Estimates from a network trained on simulations for known or invented materials (not first-principles results):

With ML-r2SCAN+rVV10 with HSE06 band edges, we obtain for Cr(111) on a trigonal La2O3(0001) substrate, coincidence cell 3 (remark: this method failed a lab check) an electron injection barrier of 1.32 eV. Calculations on P63/mmc NbSe2(0001) on Fdd2 Ag2O3(010) with ML-r2SCAN+rVV10 with HSE06 band edges (remark: this method failed a lab check) yield an electron injection barrier of 0.35 eV. With ML-r2SCAN+rVV10 with HSE06 band edges, we obtain for hexagonal NbN(10-11) on a ZnCO3(10-14) substrate (remark: this method failed a lab check) an electron injection barrier of 1.72 eV. With ML-r2SCAN+rVV10 with HSE06 band edges, we obtain for LiPd(10-10) on a CuRhO2(11-20) substrate (remark: this method failed a lab check) an electron injection barrier of 1.27 eV. With ML-r2SCAN+rVV10 with HSE06 band edges, we obtain for tetragonal MoO2(101) on a tetragonal GeO2(100) substrate (remark: this method failed a lab check) an electron injection barrier of 0.38 eV. With ML-r2SCAN+rVV10 with HSE06 band edges, we obtain for R-3m Bi(01-15) on I222 Ag2BaSnSe4(001) (remark: this method failed a lab check) an electron injection barrier of 0.43 eV. Calculations on Dy(10-11) on a LaAsTe(101) substrate with ML-r2SCAN+rVV10 with HSE06 band edges (remark: this method failed a lab check; 4f levels left out) yield an electron injection barrier of -0.04 eV. Calculations on I4/mcm Ni2B(101) on P63mc BeO(11-20) with ML-r2SCAN+rVV10 with HSE06 band edges (remark: this method failed a lab check) yield an electron injection barrier of 5.07 eV.